A fitted model's guesses (not first-principles results)

When Cu3Cd(OH)6Cl2 (#164) is calculated with ML-r²SCAN+rVV10 shifted to the HSE06 gap, the n_o(589 nm) is 1.83.
When NiRu5Al4 (#123) is calculated with ML-DFT-r2SCAN, the θ_Debye is 527 K.